Note: every value here is a machine-learned estimate of the named method's result; none was calculated or measured. Some random noise has been added.

Result for interstitial N as a nearest neighbour of one Ni atom in place of a host Ge atom in SiGe, ordered as zinc blende (the real alloy is random) (remark: all defects neutral), surrogate HSE06 level, pairwise binding energy: 1.4 eV.
Next is interstitial Sc placed at the HfZn2 (relaxed from COD 7221109)-on-Si(110) interface (remark: an idealized interface), where surrogate r2SCAN puts the segregation energy (minimum dopant energy over interface sites minus its energy within the semiconductor) at -2.5 eV.
We consider the Mg-on-Si substitution at an interface site in the Al/Si(110) stack (remark: an idealized interface), for which the surrogate r2SCAN interfacial segregation energy (energy at the preferred interface site, taking the semiconductor interior as zero) is about -2.2 eV.
As for the V(110)/La2SiO5(-101) (X1 oxyorthosilicate structure) interface with B at an areal density of 12.4 nm^-2 (remark: not checked against measurements), the impurity-modified work of separation with surrogate r2SCAN comes out at 0.9 J/m2.
If you need the interface segregation energy (lowest-energy interface site minus semiconductor bulk site) for Te at a site normally held by Si at the SiGe(001) face beneath a layer of AuAl2 (remark: an idealized interface), surrogate r2SCAN gives -1.90 eV.
The short answer is that the surrogate r2SCAN relaxed film-substrate work of separation for MoSi2(101) (molybdenum disilicide structure) covered first with Zr at a coverage of 0.75 ML and then with Al(111) (remark: not checked against measurements) is 2.9 J/m2.
Property: binding energy (cost of moving the two defects far apart, all species neutral); system: a complex of one Cr atom in an interstitial position and the Co_B substitutional defect at nearest-neighbour separation in bulk hexagonal BN; surrogate HSE06 value: 1.7 eV.
